Values estimated by a neural network

ML-r2SCAN+U and HSE06 run on CoCuB₄S₈O₃₂ (P3, #143) finished: electronic dielectric constant = 2.74
ML-DFT-HSE06 run on CsK₃W₄O₁₄ (R3̄m, #166) finished: electronic dielectric constant = 3.71
ML-DFT-r2SCAN run on Zn₃Be₄O₇ (P2₁, #4) finished: electronic dielectric constant = 3.42
ML-DFT-HSE06 run on Sm(OH)₂Cl (Pm, #6) finished: electronic dielectric constant = 3.20
ML-DFT-HSE06 run on Sr₃Ca₄ScSi₆F₄₁ (P2, #3) finished: electronic dielectric constant = 1.95
ML-HSE06, on the structure from r2SCAN+U run on Lu₂Mg₃NiW₂O₁₂ (P4̄2m, #111) finished: ε∞ (HSE06) = 4.33
ML-HSE06, on the structure from r2SCAN+D4 run on BaSrCuF6 (I4/mmm) finished: ε∞ (HSE06) = 2.23
ML-r2SCANh run on Ba₂ScTaO₆ (P2₁, #4) finished: electronic dielectric constant = 4.31
ML-HSE06, on the structure from r2SCAN run on strontium selenide (Fm3̄m, #225) finished: ε∞ (HSE06) = 4.61
ML-DFT-r2SCAN run on Bi₂S₃O₁₀(CO₃)₂ (P3₁12, #151) finished: high-frequency dielectric constant ε∞ (r2SCAN) = 3.13
ML-r2SCANh run on AgPd₂O₃ (P3̄m1, #164) finished: electronic dielectric constant = 11.2
ML-DFT-HSE06 run on Be₂Si₂SbAs₃ (C2, #5) finished: electronic dielectric constant = 10.1